# Values estimated by a neural network for known or invented materials (not first-principles results)

CaCdPb [P$\bar{6}$2m, #189] / ML-DFT (r2SCAN) / intrinsic resistivity at 300 K: 59 micro-ohm cm